Predictions of a model fitted to DFT:

crystal, symmetry, case, functional, remark, result
Pt2TlIn, P-6m2, "neutral Tl vacancy, Tl-rich", ML-DFT-r2SCAN, -, unrelaxed formation energy 2.19 eV
La5O24Y11, P1, -, ML-r2SCAN+rVV10, -, magnetic moment 0.001 μB/atom
HfRb4S6Sn2, P-3m1, -, ML-r2SCAN + spin-orbit coupling, -, valence spin splitting coefficient α 0.0000 eV Å
La2MgIr3Sb4, R3, -, ML-DFT-r2SCAN, -, hydrostatic bulk modulus 112 GPa
F4Pu, Cmmm, -, ML-r2SCAN+rVV10 shifted to the HSE06 gap, -, refractive index at 589 nm (along c) 1.63
Ca2Sn, Pnma, Ca vacancy, ML-r2SCAN with HSE06 band edges, further charges may be stable, transition level below conduction band (0/-1) 0.40 eV
α-Si4Zr5, -, -, ML-DFT-r2SCAN, -, longitudinal sound speed 6.77 km/s
Ba3CaRh3, I4/mmm, -, ML-DFT-r2SCAN, -, states at the Fermi level 0.575 per eV per atom
Ag2Ge2HfSc, P3m1, -, ML-DFT-r2SCAN, -, longitudinal sound speed 4.46 km/s
Ca2HgO3, Immm, -, ML-DFT-r2SCAN, -, widest phonon gap 0 cm-1
Ti4Cu3Au, P4mm, -, ML-DFT-r2SCAN, -, Poisson ratio 0.310
CoCrMgS4, Imma, -, ML-DFT-r2SCAN, -, Curie Weiss temperature 9 K